Neural-network predictions for materials that may not exist (not simulated directly):

When a film of TaB₂ on Ge(100) is calculated with ML-DFT-r2SCAN, the areal energy density of the interface is 1.43 J/m2.